Approximate values: calculated results with some random noise added.

If you need the n-type barrier height for Fm-3m CoSi2(110) on Amm2 BaTiO3(100) (remark: this method failed a lab check: a barrier's change between two metals on one substrate), approximate r2SCAN+rVV10 with HSE06 band edges gives about 0.0 eV.
Checked the approximate r2SCAN (Ansatz, relaxing) segregation energy per defect for a (10-13) grain boundary in ruthenium with oxygen replacing the host atom at the more open site and got -0.35 eV.
Our approximate r2SCAN+rVV10 with HSE06 band edges estimate of the valence band step from Ag3PSe4 to AgCd2GaS4 for the Pmn21 AgCd2GaS4(010)/Pmn21 Ag3PSe4(010) interface is about -0.09 eV.
The p-type barrier height for a PtSn4/Ga2AsP(110) stack (remark: this method failed its lab check), according to approximate r2SCAN with HSE06 band edges, is about 0.74 eV.
The approximate r2SCAN (Ansatz, relaxing) number for the segregation energy per defect of a Σ11(332) grain boundary in Cu, second form, with Si in hole 1 and Si in hole 2 and H in hole 3 is about -0.22 eV.
Approximate DFT-HSE06 puts the energy at the As site in bulk In0.5Ga0.5As relative to the main interface site for substitutional S on the As site at the In0.5Al0.5As/In0.5Ga0.5As(001) interface (1.44·10¹⁴ at./cm²) at about 0.1 eV.
If you need the conduction band step from LaOS to Bi2Se3O10 for the C2/c Bi2Se3O10(110)/Cmce LaOS(110) interface, approximate r2SCAN+rVV10 with HSE06 band edges gives about -1.3 eV.
Property: pairing energy (neutral pair from neutral constituents, positive = bound); system: Al on La's site next to Al on La's site in hexagonal La2O3 (P-3m1); approximate DFT-HSE06 value: -0.06 eV.
With the approximate DFT-r2SCAN functional, the charge-state transition level (0/1+) referenced to the VBM for B on Si's site next to P on C's site in 4H-SiC (P63mc) (remark: B_Si–P_C(+1) can rearrange into a lower defect; B_Si–P_C(0) can rearrange into a lower defect; at or just beyond a band edge in HSE06) works out to about -0.70 eV.
The conduction band step from In0.8125Al0.125Ga0.0625Sb to In0.9375Al0.0625As0.3125Sb0.6875 for the In0.8125Al0.125Ga0.0625Sb–In0.9375Al0.0625As0.3125Sb0.6875 heterointerface, pseudomorphic on In0.75Ga0.25Sb(001) (remark: a layer has next to no gap), according to approximate HSE06 + spin-orbit coupling, is about -0.27 eV.
In approximate DFT-HSE06, the pairing energy (E_F at the VBM, positive = bound) associated with substitutional B on the Si site adjacent to the F interstitial in zinc-blende Si0.5Ge0.5 (compositionally ordered alloy) (remark: B_Si–F_i(0) can rearrange into a lower defect; B_Si–F_i can rearrange into a lower defect; B_Si(-1) can rearrange into a lower defect; F_i(+1) can rearrange into a lower defect; F_i can rearrange into a lower defect) is 0.53 eV.
Evaluating the pairing energy (neutral pair from neutral constituents, positive = bound) for substitutional Al adjacent to the C interstitial in diamond cubic silicon (Fd-3m, cubic) (remark: Al_Si–C_i can rearrange into a lower defect) with approximate DFT-HSE06 gives 0.88 eV.
Applied to substitutional F on the O site adjacent to the H interstitial in zircon-type hafnium silicate, approximate DFT-HSE06 gives the pairing energy (neutral pair from neutral constituents, positive = bound) as about 4.1 eV.
Next is KTa0.5Sb0.5O3/LaGa0.5Sc0.5O3 on GdScO3(001), where approximate dielectric-dependent hybrid + spin-orbit coupling puts the valence band step from LaGa0.5Sc0.5O3 to KTa0.5Sb0.5O3 at -0.5 eV.
The value we adopt for the approximate DFT-r2SCAN segregation energy at the most favorable site of Ni alloyed with Mo (T = 400 K) is -0.62 eV.
The short answer is that the approximate DFT-HSE06 metastable charge-state transition level (0/1+) referenced to the VBM for substitutional Ge on the Al site in alpha-alumina is about 5.52 eV.
